Rough figures, taken from calculations and perturbed at random.

For reference, the approximate DFT-HSE06 binding energy (positive if they attract) (between neutral defects) for Al on Hf's site next to Sr on Hf's site in HfZrO4 (Pc, an ordered alloy) (remark: the host may rearrange around Al_Hf–Sr_Hf(0)) is about 1.4 eV.
Q: What is the approximate DFT-HSE06 binding energy (positive if they attract) (between neutral defects) for an Al–La defect pair (AlHf–LaZr) in monoclinic HfZrO4 (Pc, monoclinic, long-range-ordered alloy) (remark: Al_Hf–La_Zr(0) can rearrange into a lower defect; the host may rearrange around Al_Hf–La_Zr(0); Al_Hf–La_Zr can rearrange into a lower defect)? A: about 1.65 eV.
Note on a Ge–Sc defect pair (GeZr–ScZr) in m-ZrO2: binding energy (positive if they attract) (between neutral defects) with approximate DFT-HSE06 is 0.45 eV.
At the approximate DFT-HSE06 level, the binding energy (positive if they attract) (between neutral defects) for P on Ge's site next to Si on Ge's site in diamond-cubic Ge (Fd-3m) is 0.18 eV.
Using approximate DFT-HSE06, we find that the binding energy (positive if they attract) (between neutral defects) for a C–S defect pair (CO–SO) in monoclinic Ga2O3 is 1.2 eV.
Result for a P–vacancy defect pair (PSi–VZr) in zircon-type ZrSiO4 (remark: P_Si–v_Zr can rearrange into a lower defect; the host may rearrange around v_Zr(0)), approximate DFT-HSE06 level, binding energy (positive if they attract) (between neutral defects): about 4.75 eV.
Method: approximate DFT-HSE06; property: binding energy (positive if they attract) (between neutral defects); structure: a Bi–H defect pair (Bi_Si–H_i) in c-Si; value: about 1.92 eV.
In this work, the binding energy (positive if they attract) (between neutral defects) for La on Hf's site next to Sc on Hf's site in HfO2 (Pca21) (remark: the host may rearrange around La_Hf–Sc_Hf(0)) at the approximate DFT-HSE06 level is 1.46 eV.
For a system consisting of a S–vacancy defect pair (SN–VAl) in wurtzite AlN (remark: S_N–v_Al can rearrange into a lower defect; v_Al can rearrange into a lower defect), the approximate DFT-HSE06 binding energy (positive if they attract) (between neutral defects) is about 5.74 eV.
Density functional theory with approximate DFT-HSE06 puts the binding energy (positive if they attract) (between neutral defects) for Mo on In's site next to a vacancy of In in bixbyite In2O3 (Ia-3) at about 3.7 eV.
For the binding energy (positive if they attract) (between neutral defects) of an Al–N defect pair (AlZn–NTe) in cubic ZnTe (F-43m, cubic), approximate DFT-HSE06 yields about 3.12 eV.
